formula	symmetry	functional	index of refraction along c at a wavelength of 589 nm
Rb4SiSe4	Pnma	ML-r2SCAN+rVV10 shifted to the HSE06 gap	2.03
TiCuGaSe2S	Cmcm	ML-r2SCAN shifted to the HSE06 gap	4.28
ZnVP2O7	P21/c	ML-r2SCAN+U shifted to the HSE06 gap	1.73
Cr2NiSnIr2S6	I-4	ML-r2SCAN shifted to the HSE06 gap	4.08
ZnMo2S7	P2/c	ML-r2SCAN shifted to the HSE06 gap	3.28
La2CoFeO6	C2/m	ML-r2SCAN+U shifted to the HSE06 gap	2.47
CaNiAs2O7	P-1	ML-r2SCAN+U shifted to the HSE06 gap	1.84
RbFrRuBr6	P312	ML-r2SCAN+rVV10 shifted to the HSE06 gap	1.97
RbMnCrF6	P-31c	ML-r2SCAN+U shifted to the HSE06 gap	1.43
Tl3IrF6	Cmc21	ML-r2SCAN shifted to the HSE06 gap	1.92
LuGaO3	I4/mcm	ML-r2SCAN shifted to the HSE06 gap	2.02
Y2ZrTe5	Pnma	ML-r2SCAN shifted to the HSE06 gap	4.30
Rb3KGa2O8	P-3m1	ML-r2SCAN shifted to the HSE06 gap	1.66
Cs2RuTlBr5	Fmm2	ML-r2SCAN+rVV10 shifted to the HSE06 gap	2.10
Cs2TaAtBr5	C2	ML-r2SCAN+rVV10 shifted to the HSE06 gap	2.09
NiInMoF6	P-3	ML-r2SCAN+U shifted to the HSE06 gap	1.74